Estimated by a model fitted to DFT

AlN (space group P63mc), interstitial Cr atom in the +2 charge state, wurtzite by ML-predicted HSE06 => migration barrier 2.23 eV
ZrO2, Fe_Zr + V_Zr complex [-3], tetragonal by ML-r2SCAN => migration enthalpy 3.04 eV